Task: estimate the ML-r²SCAN result for BiPtHg3 (Pnma).
Answer: ωp,max 4.17 eV

Task: estimate the ML-r²SCAN result for Sc6PB2 (C2/m).
Answer: ωp,max 2.33 eV

Task: estimate the ML-r²SCAN result for Y2MgIn3 (P3m1).
Answer: ωp,max 3.20 eV

Q: What does ML-r²SCAN give for Sr3Al3Cu2Si6Ir (I-4m2)?
A: The ωp,max is 4.52 eV.

Q: What does ML-r²SCAN give for CaY2Zn (P-1)?
A: The ωp,max is 1.91 eV.

Q: What does ML-r²SCAN give for TiNbO3 (R3c)?
A: The ωp,max is 1.26 eV.

Q: What does ML-r²SCAN give for ThFe2Po3GeC5 (R-3m)?
A: The ωp,max is 1.98 eV.

Task: estimate the ML-r²SCAN result for tin (Pmma).
Answer: ωp,max 8.65 eV